Values estimated by a neural network for possibly hypothetical materials (not simulated directly)

Compound, Symmetry, System, Method, Remark, Result
Si (110) covered by RuZn₃, -, -, ML-r²SCAN with HSE06 band edges, this method failed a lab check, electron barrier height 0.52 eV
As (011̄2)/single-layer h-BN contact, -, -, ML-r²SCAN+rVV10, -, unrelaxed W_sep 0.29 J m-2
La₅AsTe₈, I4̄, -, ML-r²SCAN+rVV10, without LO-TO splitting, highest Γ-point phonon frequency 148 cm⁻¹
R-3m B6P(10-11) on C2/m NbAs2(001), -, -, ML-r²SCAN+rVV10, this method failed a lab check, W_sep 3.37 J m-2
K0.5Na0.5NbO3/KTa0.25Nb0.75O3 on GdScO3(001), -, -, an ML model of a dielectric-dependent hybrid with spin–orbit coupling, this method failed a lab check, hole barrier from K₀.₅Na₀.₅NbO₃ into KTa₀.₂₅Nb₀.₇₅O₃ 0.07 eV
LiGa₂NiBiSe₆, P1̄, -, ML-r²SCAN+D4, -, G-modulus 16.9 GPa
Ba₂Al₂Te₅, Pc, "v_Te defect, in the growth that favours it most", ML-r²SCAN+rVV10 with HSE06 band edges, further charges may be stable, defect formation energy E^f for a mid-gap Fermi level 1.52 eV
R-3m NaTmS2(0001) on I-42d AgGaS2(110), -, -, ML-r²SCAN+rVV10, this method failed a lab check, W_sep 0.29 J m-2